Estimated by a model fitted to DFT

GaN (P63mc), Cu migration by the vacancy mechanism, wurtzite, on Ga's site, paired with a vacancy of Ga, charge -5 by ML-DFT (r2SCAN) → migration barrier 2.05 eV
monoclinic IGZO (InGaZnO<sub>4</sub>) (P2/m, no. 10), Hf<sub>Ga</sub>–La<sub>Ga</sub>, an ordered alloy by ML-hybrid DFT (HSE06) → association energy for Hf<sub>Ga</sub><sup>+</sup> + La<sub>Ga</sub><sup>0</sup> → (Hf<sub>Ga</sub>–La<sub>Ga</sub>)<sup>+</sup> (isolated defects minus complex) 0.2 eV
zircon-type hafnium silicate, Zr<sub>Si</sub>–V<sub>O</sub> by estimated hybrid DFT (HSE06) (remark: shallow levels aren't counted) → ε(2-/3-) − E<sub>v</sub> 6.74 eV
cubic boron arsenide, Si<sub>B</sub>–Na<sub>i</sub> by surrogate hybrid DFT (HSE06) → association energy for n-type limit, E<sub>F</sub> = E<sub>c</sub> (isolated defects minus complex) 0.05 eV
beta-Ga2O3 (C2/m), Zr on Ga's site next to interstitial N by surrogate hybrid DFT (HSE06) (remark: shallow levels aren't counted) → ε(3+/2+) − E<sub>v</sub> 0.76 eV
HfZrO4 (Pc), Ga on Zr's site next to Sc on Zr's site, an ordered alloy by estimated hybrid DFT (HSE06) → association energy for Ga<sub>Zr</sub><sup>-</sup> + Sc<sub>Zr</sub><sup>-</sup> → (Ga<sub>Zr</sub>–Sc<sub>Zr</sub>)<sup>2-</sup> (isolated defects minus complex) -0.08 eV
m-zirconia, B<sub>Zr</sub>–Cd<sub>Zr</sub> by ML-estimated hybrid DFT (HSE06) → association energy for B<sub>Zr</sub><sup>-</sup> + Cd<sub>Zr</sub><sup>0</sup> → (B<sub>Zr</sub>–Cd<sub>Zr</sub>)<sup>-</sup> (isolated defects minus complex) 1.19 eV
orthorhombic hafnium oxide (HfO<sub>2</sub>) (Pca2<sub>1</sub>, no. 29), Br<sub>O</sub>–Fe<sub>i</sub> by surrogate hybrid DFT (HSE06) (remark: shallow levels aren't counted) → ε(4+/3+) − E<sub>v</sub> 1.62 eV
zinc-blende indium phosphide (F-43m, no. 216), Ga<sub>In</sub>–H<sub>i</sub> by ML-predicted hybrid DFT (HSE06) (remark: shallow levels aren't counted) → ε(+/-) − E<sub>v</sub> 1.33 eV
zinc-blende ZnS, C<sub>S</sub>–Sn<sub>Zn</sub> by ML-predicted hybrid DFT (HSE06) (remark: shallow levels aren't counted) → ε(0/2-) − E<sub>v</sub> 2.97 eV
sapphire (alumina), Fe<sub>Al</sub>–Cu<sub>i</sub> by estimated hybrid DFT (HSE06) (remark: shallow levels aren't counted) → ε(2-/3-) − E<sub>v</sub> 8.08 eV
TaC (Fm-3m), Ge migration by the vacancy mechanism, rock-salt, on C's site, paired with a vacancy of C by ML-predicted DFT (r2SCAN) → migration barrier 4.15 eV
diamond cubic silicon, substitutional vanadium next to Co in an interstitial position by surrogate hybrid DFT (HSE06) → association energy for vanadium<sub>Si</sub><sup>-</sup> + Co<sub>i</sub><sup>+</sup> → (vanadium<sub>Si</sub>–Co<sub>i</sub>)<sup>0</sup> (isolated defects minus complex) 0.97 eV
cubic cuprous oxide (Cu<sub>2</sub>O) (Pn-3m, no. 224), N<sub>O</sub>–V<sub>Cu</sub> by surrogate hybrid DFT (HSE06) → association energy for neutral pair from neutral constituents (isolated defects minus complex) 1 eV
beta-silicon nitride, Al<sub>Si</sub>–Li<sub>i</sub> by estimated hybrid DFT (HSE06) → association energy for Al<sub>Si</sub><sup>-</sup> + Li<sub>i</sub><sup>-</sup> → (Al<sub>Si</sub>–Li<sub>i</sub>)<sup>2-</sup> (isolated defects minus complex) -0.27 eV
bixbyite yttrium oxide, Mn<sub>i</sub>–Na<sub>i</sub> by ML-predicted hybrid DFT (HSE06) → association energy for Mn<sub>i</sub><sup>3+</sup> + Na<sub>i</sub><sup>+</sup> → (Mn<sub>i</sub>–Na<sub>i</sub>)<sup>4+</sup> (isolated defects minus complex) -0.68 eV
zinc-blende ZnTe, Fe<sub>Zn</sub>–Zn<sub>i</sub> by ML-predicted hybrid DFT (HSE06) → association energy for E<sub>F</sub> = E<sub>v</sub> + E<sub>g</sub>/2 (isolated defects minus complex) 0.42 eV
LaAlO3 (R-3c), Sn migration by the interstitial mechanism, rhombohedral, charge +2 by ML-predicted hybrid DFT (HSE06) → migration barrier 1.51 eV
α-quartz GeO2 (P3121), Ga on Ge's site next to Se on O's site by ML-predicted hybrid DFT (HSE06) (remark: shallow levels aren't counted) → ε(3+/+) − E<sub>v</sub> 1.04 eV
2H-tungsten diselenide, Lu<sub>W</sub>–Na<sub>W</sub> by surrogate hybrid DFT (HSE06) (remark: shallow levels aren't counted) → E<sub>c</sub> − ε(-/2-) 0.68 eV
anatase TiO2 (I41/amd), Sr on Ti's site next to Zn on Ti's site by ML-estimated hybrid DFT (HSE06) → association energy for Sr<sub>Ti</sub><sup>0</sup> + Zn<sub>Ti</sub><sup>2-</sup> → (Sr<sub>Ti</sub>–Zn<sub>Ti</sub>)<sup>2-</sup> (isolated defects minus complex) 0.79 eV
B3 aluminum arsenide, Sn<sub>Al</sub>–V<sub>Al</sub> by ML-hybrid DFT (HSE06) → association energy for Sn<sub>Al</sub><sup>+</sup> + V<sub>Al</sub><sup>3-</sup> → (Sn<sub>Al</sub>–V<sub>Al</sub>)<sup>2-</sup> (isolated defects minus complex) 1.15 eV
wurtzite zinc oxide (P6<sub>3</sub>mc, no. 186), N<sub>O</sub>–S<sub>O</sub> by ML-estimated hybrid DFT (HSE06) (remark: shallow levels aren't counted) → E<sub>c</sub> − ε(+/0) 1.63 eV
cubic calcium fluoride (CaF<sub>2</sub>) (Fm-3m, no. 225), Re<sub>Ca</sub>–Sn<sub>Ca</sub> by estimated hybrid DFT (HSE06) → association energy for neutral pair from neutral constituents (isolated defects minus complex) 0.85 eV
tetragonal strontium titanate (I4/mcm, no. 140), F<sub>i</sub> migration, charge state -1 by surrogate DFT (r2SCAN) → migration barrier 1.02 eV
cubic scandium oxide, Ga<sub>Sc</sub>–Mo<sub>Sc</sub> by surrogate hybrid DFT (HSE06) → association energy for neutral pair from neutral constituents (isolated defects minus complex) 0.11 eV
2H-molybdenum disulfide (P6<sub>3</sub>/mmc, no. 194), F<sub>S</sub>–In<sub>Mo</sub> by ML-hybrid DFT (HSE06) (remark: shallow levels aren't counted) → ε(-/2-) − E<sub>v</sub> 1.32 eV
bixbyite In2O3 (Ia-3), N on O's site next to Si on O's site by estimated hybrid DFT (HSE06) (remark: shallow levels aren't counted) → ε(5+/3+) − E<sub>v</sub> 1.35 eV
4H-silicon carbide (P6<sub>3</sub>mc, no. 186), Na<sub>C</sub>–Te<sub>Si</sub> by surrogate hybrid DFT (HSE06) (remark: shallow levels aren't counted) → ε(+/0) − E<sub>v</sub> 1.36 eV
C (Fd-3m), B on C's site next to Si on C's site by surrogate hybrid DFT (HSE06) (remark: shallow levels aren't counted) → E<sub>c</sub> − ε(0/-) 3.64 eV
zinc-blende GaP (F-43m), Cl on P's site next to Mg on Ga's site by ML-hybrid DFT (HSE06) → association energy for Cl<sub>P</sub><sup>2+</sup> + Mg<sub>Ga</sub><sup>-</sup> → (Cl<sub>P</sub>–Mg<sub>Ga</sub>)<sup>+</sup> (isolated defects minus complex) 1.31 eV
BN (F-43m), interstitial H next to interstitial Li by ML-hybrid DFT (HSE06) → association energy for p-type limit, E<sub>F</sub> = E<sub>v</sub> (isolated defects minus complex) -0.01 eV